Estimates, from a fitted model

# ML-estimated Young's modulus [GPa]; ML-estimated compression modulus [gigapascals]; ML-estimated highest optical phonon frequency [cm^-1]
Ba3Be2H10V4O20 (#2), 64 45.5 2300
Ti0.47Zr0.53B2, 545 240 840
TaIn2, 134 96 200
Mg0.1Fe0.9, 173 127 350
PtV2B2, 378 268 750
As2Ca0.61Co1.92Sr0.39, 106 62 280
La0.88In0.12, 43.4 31.0 120
Ti0.4V0.6B1.97, 575 248 920